# Learned estimates of DFT results for materials that may not exist

We ran ML-r²SCAN on a learned potential's paths on Mg vacancy (V_Mg) diffusion in Mg2Be7Ge9N18 (C2/m) (ion charge: 2, path: the easiest) and found that its barrier height for migration is 2.48 eV.
When O migration by the vacancy mechanism in C6H7N3O (C2/c) (charge: -2, path: the easiest) is calculated with ML-HSE06 on a learned potential's paths, the barrier height for migration is 1.26 eV.
We ran ML-HSE06 on a learned potential's paths on Sr vacancy (V_Sr) diffusion in Sr2Ta2O7 (Fd-3m) (ion charge: 2, path: the easiest) and found that its barrier height for migration is 2.16 eV.
We ran ML-r²SCAN on a learned potential's paths on Sr vacancy (V_Sr) diffusion in Sr3In2O6 (I4/mmm) (ion charge: 2, path: the easiest) and found that its barrier height for migration is 0.89 eV.
We ran ML-HSE06 on a learned potential's paths on Te_i migration in Mg5TeSe3S (P3m1) (ion charge: 1, path: the easiest) and found that its barrier height for migration is 0.38 eV.
We ran ML-HSE06 on a learned potential's paths on Tl vacancy (V_Tl) diffusion in TlSeO4 (Pmm2) (ion charge: 3, path: the easiest) and found that its barrier height for migration is 1.04 eV.
When Ca migration by the vacancy mechanism in Ca12CdAg5 (Immm) (path: the easiest) is calculated with ML-r²SCAN on a learned potential's paths, the barrier height for migration is 0.42 eV.
When Se_i migration in InSe (P-6m2) (path: the easiest) is calculated with ML-r²SCAN+rVV10 on a learned potential's paths, the barrier height for migration is 0.52 eV.
We ran ML-r²SCAN on a learned potential's paths on Ge vacancy (V_Ge) diffusion in NiGe6 (R-3m) (path: the easiest) and found that its barrier height for migration is 0.33 eV.
We ran ML-r²SCAN on a learned potential's paths on Y migration by the interstitial mechanism in Y6FeIn2 (P-62m) (path: the easiest) and found that its barrier height for migration is 0.49 eV.
When Ba_i migration in K2Ba2Bi2WTeO12 (P2/m) (ion charge: 1, path: the easiest) is calculated with ML-HSE06 on a learned potential's paths, the barrier height for migration is 0.63 eV.
We ran ML-r²SCAN on a learned potential's paths on Ge migration by the vacancy mechanism in MnGe2 (Pnma) (path: the easiest) and found that its barrier height for migration is 0.36 eV.
When Mg_i migration in MgCr2O6 (C2/m) (ion charge: 2, path: the easiest) is calculated with ML-HSE06 on a learned potential's paths, the barrier height for migration is 0.56 eV.
When Zn vacancy (V_Zn) diffusion in Zn4S3Se (P-43m) (ion charge: 2, path: the easiest) is calculated with ML-HSE06 on a learned potential's paths, the barrier height for migration is 1.15 eV.
When Hf_i migration in Hf2GeO6 (Pbcn) (ion charge: 2, path: the easiest) is calculated with ML-r²SCAN on a learned potential's paths, the barrier height for migration is 2.22 eV.
We ran ML-HSE06 on a learned potential's paths on O vacancy (V_O) diffusion in Sb2O3 (Ia-3) (ion charge: -2, path: the easiest) and found that its barrier height for migration is 0.63 eV.